Estimates, from a fitted model

# ML-estimated phononic thermal conductivity [W/m·K]; ML-estimated thermal conductivity λ [W/mK]; ML-estimated polycrystalline Young's modulus [GPa]; ML-estimated melting point [K]; ML-estimated characteristic Debye temperature [K]
GaSb0.9P0.1 is 13.1, 9.6, 85, 973, 281
YbNiTl is 2.84, 17.2, 77, 1122, 186
TlNaSe2 is 0.73, 0.69, 31.6, 837, 159
Eu0.96Ru0.8Fe3.2Sb11.94 is 1.51, 1.47, 127, 1164, 275
GaAs0.35P0.65 is 32.5, 25.6, 129, 1517, 400
Sr3Ir4Ge0.39Sn12.61 is 1.29, 5.0, 88, 1230, 220
As1.13Sb2.87 is 2.58, 7.5, 64, 835, 218
Bi1.08PbSb0.92Te4 [No. 166] is 0.73, 0.91, 51, 877, 160